{"formula": "FeGaSe3", "sg": "No. 194", "xc": "ML-r²SCAN+U and HSE06", "integrated intensity of the strongest infrared absorption band [km/mol]": 501}
{"formula": "Nd2TaW3C6", "sg": "Cmmm", "xc": "ML-r2SCAN", "imaginary dielectric function ε2(633 nm)": 16.8}
{"formula": "Sc3Mo6P3Se4S20", "sg": "P1", "xc": "ML-r²SCAN+rVV10 and r²SCAN", "Fröhlich coupling constant α for electrons": 0.66}
{"formula": "C6H6CuN8O4", "sg": "P21/c", "case": "(10-1) surface, from the bulk band edges", "xc": "ML-HSE06", "electron affinity [eV]": 3.35}
{"formula": "Ba3Sr2Zn3CdTe3O18", "sg": "No. 15", "xc": "ML-r²SCAN+rVV10 shifted to the HSE06 gap", "constringence": 32.3}
{"formula": "Sc4CoCu", "sg": "C2/c", "xc": "ML-r2SCAN", "position of the lowest plasmon resonance [eV]": 12.9}
{"formula": "MgZn3Po4", "sg": "No. 6", "xc": "ML-r2SCAN", "highest polar LO phonon frequency [1/cm]": 264}
{"formula": "ZrPt9Ga2", "sg": "No. 123", "xc": "ML-r2SCAN", "imaginary dielectric function ε2(633 nm)": 35.5}